Machine-learning estimates, not calculations

ML-HSE06 run on monoclinic hafnium oxide, vacancy-In pair (VHf–InHf) finished: binding energy E_b for (In_{Hf}–V_{Hf})⁺¹ formed from In_{Hf}⁰ + V_{Hf}⁺¹ (positive if bound) = 0.71 eV
ML-predicted HSE06 run on 4H-silicon carbide (#186), Si-vacancy-assisted migration of Si-site Sn, charge state -1 finished: migration barrier = 4.09 eV